amorphous Sb69Te31 was studied in ML-r2SCAN+rVV10 (remark: a learned potential made the glass), where its E-modulus equals 26 GPa.

amorphous B4Fe18Ni62Zr16 was studied in ML-r²SCAN (remark: a learned potential made the glass; the modulus is about 15% above a fully relaxed glass's), where its E-modulus equals 121 GPa.